Machine-learning estimates, not calculations

Crystal, Method, W_sep [J m-2]
Im-3m W(110) on Pm-3m CoAl(100), ML-predicted r2SCAN+rVV10, 5.96
holmium monotelluride (100) grown on zirconium diboride (10-11), ML-predicted r2SCAN+rVV10, 1.65
Ir2Si(001) grown on Cu6Sn5(110), ML-predicted r2SCAN+rVV10, 2.92
nickel monoboride (111) grown on V3B2(110), ML-predicted r2SCAN+rVV10, 5.09